Estimated by a model fitted to DFT

1. YCu5(10-10) [P6/mmm]/InOF(100) [Fddd] junction: estimated r2SCAN+rVV10 (remark: this method failed a lab check: work of separation) ideal work of separation (W_sep) 3.6 J m⁻²
2. ZrPtGe(100) [Pnma]/Co2MnGa(110) [Fm-3m] junction: estimated r2SCAN+rVV10 ideal work of separation (W_sep) 3.8 J m⁻²
3. TaN-terminated Ta2N(11−21) covered by Cu(001): estimated r2SCAN+rVV10 (remark: this method has passed no lab check, and failed one on pairs that react) separation work 3.4 J m⁻²
4. DyCl3(001) [Cmcm]/CuGaS2(110) [I-42d] junction: estimated r2SCAN+rVV10 ideal work of separation (W_sep) 0.2 J m⁻²
5. ThRh3(110) [Pm-3m]/W(110) [Im-3m] junction: estimated r2SCAN+rVV10 ideal work of separation (W_sep) 5.1 J m⁻²
6. Im-3m Li(100) on P63/mmc Hf(10-10): estimated r2SCAN+rVV10 ideal work of separation (W_sep) 1.8 J m⁻²
7. SrRuO3(010) [Pnma]/TlCl(110) [Pm-3m] junction: estimated r2SCAN+rVV10 (remark: this method failed a lab check: work of separation) ideal work of separation (W_sep) 0.7 J m⁻²
8. Ta2GaC(0001) [P63/mmc]/TiSi2(001) [Cmcm] junction: estimated r2SCAN+rVV10 ideal work of separation (W_sep) 4.6 J m⁻²